These calculated values have been blurred a little, so none is exact.

Approximate DFT (r2SCAN) puts the unrelaxed work of separation for the CuNb/a-ZrO₂ interface (remark: a learned potential made the glass) at about 1.93 J/m².
The approximate DFT (r2SCAN) functional places the solute-vacancy binding energy (positive if they attract) for vacancy-mediated Re diffusion on the Ru sublattice in hcp Ru (P6₃/mmc, hexagonal) at about 0.0 eV.
As for the Al₀.₂₅Ga₀.₇₅Sb/AlSb heterojunction, strained to Al₀.₃₁₂₅Ga₀.₆₈₇₅Sb (110), the hole barrier from the first layer into the second with approximate HSE06 with spin–orbit coupling comes out at 0.41 eV.
Approximate r2SCAN (Ansatz, on a learned potential's structure, mesh ang: 48) | a Σ11(113) grain boundary in Rh with N in hole 1, in a 2-fold cell | segregation energy per defect | about -0.5 eV
The approximate DFT (r2SCAN) free energy of segregation to grain boundaries for Zn in Mo at 500 K is -0.61 eV.
The approximate r2SCAN+rVV10 with HSE06 band edges value of the electron barrier for P-3m1 PtSe₂(0001) on top of Fm-3m Li₂O(111) (remark: this method failed a lab check: a barrier's change between two metals on one substrate) is 5.6 eV.
Approximate r2SCAN+rVV10 puts the unrelaxed work of separation for monolayer ZrSe₂ supported on ZrC(100) at 1.2 J/m².
Q: What is the approximate hybrid DFT (HSE06) binding energy (positive if they attract) (Ge_Al(+1) + Zn_Al(0) → Ge_Al–Zn_Al(+1)) for a substitutional Ge impurity at the Al site paired with a substitutional Zn impurity at the Al site in wurtzite AlN? A: -0.19 eV.
In this work, the segregation energy (from the interior of Si) for Cl as an interstitial at the interface of Si on Si0.75Ge0.25(001) (0.83×10¹⁴ per cm²) (remark: the alloy is an ordered stand-in) at the approximate DFT (r2SCAN) level is -0.07 eV.
Evaluating the binding energy (positive if they attract) (between neutral defects) for a Sn substitutional paired with the Na interstitial in c-Si with approximate hybrid DFT (HSE06) gives about 1.14 eV.
If you need the segregation energy from the bulk for Ga for Si in plane 1 (site 1, with 2 Ge and 2 Si as neighbours) at a contact of amorphous Ti0.33(Si,Ge)0.67 on Si0.5Ge0.5, sample 2, approximate r2SCAN (Ansatz, unrelaxed) gives -0.09 eV.
This section concerns P-43m Cu₃NbS₄(110) on top of Cmc2₁ Ge₂ON₂(110), whose conduction offset (film less substrate) in approximate r2SCAN+rVV10 with HSE06 band edges is 0.1 eV.
The approximate DFT (r2SCAN) result for the segregation energy (from the interior of Ge) of sulfur replacing germanium or silicon at the interface between the Ge layer and the Si₀.₂₅Ge₀.₇₅(001) substrate (2D concentration of 1.59×10¹⁴ atoms per cm²) (remark: the alloy is an ordered stand-in) is about -0.21 eV.
The approximate HSE06 (Ansatz, on a learned potential's structure, mesh ang: 24) value of the segregation energy per defect for a Σ27(115) grain boundary in Cu with S for its roomy atom, in a 2-fold cell is -0.21 eV.
Property: electron barrier; system: a V₃Pt/Si(111) Schottky contact (remark: this method failed its lab check); approximate r2SCAN with HSE06 band edges value: 0.26 eV.
For the GaSb/Cd₀.₉₃₇₅Mg₀.₀₆₂₅Se heterojunction, strained to GaSb (110), the hole barrier from the first layer into the second at the approximate HSE06 with spin–orbit coupling level of theory is about 1.5 eV.
